| Compound | Symmetry | Theory | Static dielectric constant κ |
|---|---|---|---|
| benitoite-type KCaP₃O₉ | - | ML-r2SCAN | 5.29 |
| Mg₂NbSbO₆ | I-4, #82 | ML-r2SCAN+U and HSE06 | 22.7 |
| PtI₃Br | Cc, #9 | ML-r2SCAN | 11.1 |
| Ge₃P₄ | I-43d, #220 | ML-r2SCAN | 16.4 |